Machine-learning estimates for known or invented materials (not calculations).

K3VO3S in P21/m, Al on V's site / ML-r²SCAN with HSE06 band edges (remark: further charges may be stable) / transition level above valence band (0/-1) 1.66 eV
C16H14O4Ti2 in P-1 / ML-r²SCAN+rVV10 / hole mass 11.7 m_e
Ba4Sb2O9 in P21/c / ML-r2SCAN / hole mass 13.5 m_e
BiGa2BO6 in C2/c, (20-1) slab, from the bulk band edges / ML-HSE06 / ionization potential 7.40 eV
film of Ga(010) on MgB2(10−11) / ML-r²SCAN+rVV10 (remark: this method failed a lab check) / work of separation 2.11 J/m²
(TeO2)0.889(Al2O3)0.111 glass / ML-r²SCAN+rVV10 (remark: a learned potential made the glass) / formation energy -1.44 eV/atom
Zn2GaPN4 in I-4, interstitial F, in the growth that favours it most / ML-r²SCAN with HSE06 band edges (remark: further charges may be stable) / formation energy with Fermi level in mid gap 4.01 eV
LiTi2Ni24S24 in P-4 / ML-HSE06 / estimated band gap 0.00 eV
SnWO4(010) [Pnna]/Sb2Se3(100) [Pnma] heterointerface, lattice match 2 / ML-r²SCAN+rVV10 with HSE06 band edges / valence offset (film less substrate) -0.06 eV
(SiO2)0.519(Al2O3)0.252(Y2O3)0.23 glass / ML-HSE06 (remark: a learned potential made the glass) / estimated gap with tail states 5.61 eV
In17LaAl6O36 in P1 / ML-r2SCAN / estimated band gap 2.32 eV
Ca4ZrN4 in P21/c, (11-2) slab / ML-r2SCAN / surface energy 1.16 J/m²